Machine-learning estimates for real and hypothetical materials.

- amorphous 86.4TiO2-7.4Al2O3-6.2La2O3 (mol%): ML-r2SCAN+rVV10 (remark: a learned potential made the glass) Young's modulus 121 GPa
- W64Co32Si4 metallic glass: ML-DFT (r2SCAN) (remark: a learned potential made the glass; the modulus is about 15% above a fully relaxed glass's) Young's modulus 213 GPa
- a-Mg22As4Se68Te6: ML-r2SCAN+rVV10 (remark: a learned potential made the glass) Young's modulus 24 GPa
- a-Zr13Ge18Te69: ML-r2SCAN+rVV10 (remark: a learned potential made the glass) Young's modulus 24 GPa
- amorphous 62.5SnO2-17.7SiO2-15.6ZnO-4.2In2O3 (mol%): ML-r2SCAN+rVV10 (remark: a learned potential made the glass) Young's modulus 110 GPa
- amorphous Hf44B28Si21Zr7 oxide: ML-r2SCAN+rVV10 (remark: a learned potential made the glass) Young's modulus 94 GPa
- amorphous Sn9Ge4Sb7Te80: ML-r2SCAN+rVV10 (remark: a learned potential made the glass) Young's modulus 21 GPa
- amorphous 59Ta2O5-36.1HfO2-4.9Al2O3 (mol%): ML-r2SCAN+rVV10 (remark: a learned potential made the glass) Young's modulus 101 GPa
- amorphous 64.9TiO2-31.1Nb2O5-4.1Sc2O3 (mol%): ML-r2SCAN+rVV10 (remark: a learned potential made the glass) Young's modulus 95 GPa
- a-As4Sn43Se53: ML-r2SCAN+rVV10 (remark: a learned potential made the glass) Young's modulus 25 GPa
- amorphous 73.3CaO-22TiO2-2.6La2O3-2.1P2O5 (mol%): ML-r2SCAN+rVV10 (remark: a learned potential made the glass) Young's modulus 77 GPa
- amorphous Fe68B13P10Co9: ML-DFT (r2SCAN) (remark: a learned potential made the glass; the modulus is about 15% above a fully relaxed glass's) Young's modulus 161 GPa
- amorphous As12Sb88: ML-r2SCAN+rVV10 (remark: a learned potential made the glass) Young's modulus 31 GPa
- a-Si0.81Zr0.15Al0.04O0.869N0.74: ML-r2SCAN+rVV10 (remark: a learned potential made the glass) Young's modulus 146 GPa
- Zr60Ti23Ni17 metallic glass: ML-DFT (r2SCAN) (remark: a learned potential made the glass; the modulus is about 15% above a fully relaxed glass's) Young's modulus 71 GPa
- amorphous In68Hf32 oxynitride with 50% N: ML-r2SCAN+rVV10 (remark: a learned potential made the glass) Young's modulus 118 GPa